A fitted model's guesses for real and hypothetical materials (not simulated directly)

Within ML-r²SCAN, the (01-15) surface of CrV2N3 (space group R-3m) is found to have a vacuum work function of 4.04 eV.
Within ML-r²SCAN, a (022̄1)-oriented surface of Ta₂V₃Cu (space group R3̄m) is found to have a vacuum work function of 4.04 eV.
A (221)-oriented surface of KGe₃N (space group Pm3̄m) was studied in ML-r²SCAN, where its vacuum work function equals 3.41 eV.
The (021) surface of KTlSb4 (space group Cmcm) was studied in ML-r2SCAN+rVV10, where its vacuum work function equals 3.76 eV.
The (210) surface of UAs2 (space group Pnma) was studied in ML-r2SCAN+rVV10, where its vacuum work function equals 4.20 eV.
Within ML-r²SCAN, a (101̄)-oriented surface of BiMg₂O₄ (space group C2/m) is found to have a vacuum work function of 5.02 eV.
A (010)-oriented surface of Pt₂Se (space group Cmcm) was studied in ML-r2SCAN+D4, where its vacuum work function equals 4.99 eV.
Within ML-r²SCAN, a (331)-oriented surface of diiron phosphide (Fe₂P) (space group Fm3̄m) is found to have a vacuum work function of 4.38 eV.